Estimated by a model fitted to DFT

The first-neighbour pair formed by a single Cd atom replacing Ga and W substituting for Ga in beta-Ga2O3 (space group C2/m) was studied in surrogate HSE06, where its fixed-charge binding energy (q = -1) equals 0.09 eV.
Within estimated HSE06, substitutional Te on the O site paired with a single Ca atom replacing Hf at nearest-neighbour distance in m-HfO2 is found to have a binding energy (positive if they attract) (Fermi level at mid-gap) of 0.59 eV.
The interstitial Sn atom with charge +2 in Cu2O (cuprite) was studied in ML-r2SCAN, where its migration barrier equals 0.6 eV.
The 0 state of Sn substituting Si and migrating via a Si vacancy in 3C-SiC was studied in estimated r2SCAN, where its rate-limiting migration barrier equals 5.57 eV.
The Ag_Si-Na_i complex in diamond cubic Si (space group Fd-3m) was studied in estimated HSE06 (remark: shallow levels aren't counted), where its transition level above valence band (0/-1) equals 0.77 eV.
Within estimated r2SCAN, Lu in interstitial configuration carrying total charge +1 in Sc2O3 (bixbyite) is found to have a long-range migration barrier of 2.05 eV.
A complex of Ba substituting for In and a Hf atom occupying an In site in crystalline InGaZnO4, with Ga and Zn ordered in rows was studied in ML-predicted HSE06 (remark: shallow levels aren't counted), where its charge transition level (+1/0) below the conduction band minimum equals 2.48 eV.
One F atom in an interstitial position as a nearest neighbour of an interstitial H atom in zinc-blende GaSb was studied in ML-estimated HSE06, where its binding energy with pair and constituents neutral equals 1.44 eV.
Within ML-estimated HSE06, Ge at a site normally held by La adjacent to Mg substituting for La in hexagonal La2O3 (space group P-3m1) (remark: shallow levels aren't counted) is found to have a -2/-4 ionization level above the VBM of 4.57 eV.
Within ML-predicted HSE06, the 1NN complex of Na on the Sn sublattice with substitutional C on the Sn site in tetragonal SnO (remark: shallow levels aren't counted) is found to have a position of the +1/-1 level above the VBM of 0.46 eV.
A Ga atom occupying a Hf site next to a Li atom occupying a Hf site in HfZrO4 (space group Pc) (an ordered alloy) was studied in ML-HSE06 (remark: shallow levels aren't counted), where its transition level below conduction band (-2/-4) equals 3.61 eV.
Se migration by the interstitial mechanism in SrTiO3 (space group I4/mcm) (tetragonal, charge +6) was studied in ML-predicted r2SCAN, where its kinetic barrier to long-range diffusion equals 2.54 eV.